Approximate values: calculated results with some random noise added.

The value we adopt for the approximate r2SCAN+rVV10 with HSE06 band edges valence band offset E$_{v}$(Cu$_{2}$SnS$_{3}$) − E$_{v}$(SrO) of the Cu$_{2}$SnS$_{3}$(010)/SrO(100) interface is about 1.14 eV.
The approximate r2SCAN+rVV10 with HSE06 band edges functional places the valence band offset E$_{v}$(GeSb$_{2}$Te$_{4}$) − E$_{v}$(SrMg$_{2}$Sb$_{2}$) for the GeSb$_{2}$Te$_{4}$(0001)/SrMg$_{2}$Sb$_{2}$(0001) interface at -0.3 eV.
What does approximate r2SCAN+rVV10 with HSE06 band edges give for the valence band offset E$_{v}$(GaSb) − E$_{v}$(Sb$_{2}$TeSe$_{2}$) of the GaSb(111)A/Sb$_{2}$TeSe$_{2}$(0001) interface? about 0.40 eV.
The approximate r2SCAN+rVV10 with HSE06 band edges value of the valence band offset E$_{v}$(TiO$_{2}$) − E$_{v}$(As$_{2}$Te$_{3}$) for the TiO$_{2}$(112) [I4$_{1}$/amd]/As$_{2}$Te$_{3}$(001) interface is about -3.7 eV.
